# Learned estimates of DFT results for known or invented materials

ML-HSE06 hybrid DFT run on Ti2N2O (space group Immm), Ti_i (remark: further charges may be stable) finished: transition level above valence band (+1/0) = 1.9 eV
ML-r²SCAN with HSE06 band edges run on KS5I2O18 (space group P1), I_i (remark: further charges may be stable) finished: transition level above valence band (+1/0) = 1.4 eV
ML-HSE06 hybrid DFT run on Cs3BaGaSe5 (space group P-1), I_Se (remark: further charges may be stable) finished: transition level above valence band (+1/0) = 1.3 eV
ML-r²SCAN with HSE06 band edges run on baria (space group P6_3/mmc), Cl_O (remark: further charges may be stable) finished: transition level above valence band (+1/0) = 3.8 eV
ML-HSE06 hybrid DFT run on SrCa(CO3)2 (space group Pmc2_1), Cl_O (remark: further charges may be stable) finished: transition level above valence band (+1/0) = 3.8 eV
ML-HSE06 hybrid DFT run on Ba4Nb2O9 (space group P63/m), Cl on O's site (remark: further charges may be stable) finished: transition level above valence band (+1/0) = 3.8 eV
ML-HSE06 hybrid DFT run on MgCd3O4 (space group P-43m), N on O's site (remark: further charges may be stable) finished: transition level above valence band (+1/0) = 0.8 eV
ML-DD-RSH-CAM run on calcium hafnium sulfide (space group Pnma), Nb_Hf (remark: further charges may be stable) finished: transition level above valence band (+1/0) = 1.3 eV
ML-HSE06 hybrid DFT run on CsCu2TaSe4 (space group Ama2), Sr_Cs (remark: further charges may be stable) finished: transition level above valence band (+1/0) = 2.1 eV
ML-r²SCAN with HSE06 band edges run on PbMgTeO6 (space group P321), v_O (remark: further charges may be stable) finished: transition level above valence band (+1/0) = 1.9 eV
ML-r²SCAN with HSE06 band edges run on BaCeTeO5F2 (space group P21/c), N on O's site (remark: further charges may be stable) finished: transition level above valence band (+1/0) = 1.5 eV
ML-HSE06 hybrid DFT run on molybdenum(IV) telluride (space group R3m), I_Te (remark: further charges may be stable) finished: transition level above valence band (+1/0) = 1.1 eV
ML-DD-RSH-CAM run on BaGeBN3 (space group R-3m), O_N (remark: further charges may be stable) finished: transition level above valence band (+1/0) = 3.7 eV
ML-r²SCAN with HSE06 band edges run on La2GaN3 (space group C2/c), Ga on N's site (remark: further charges may be stable) finished: transition level above valence band (+1/0) = 1.5 eV
ML-r²SCAN with HSE06 band edges run on Na2GaAlO4 (space group P-3m1), Ga_Na (remark: further charges may be stable) finished: transition level above valence band (+1/0) = 3.8 eV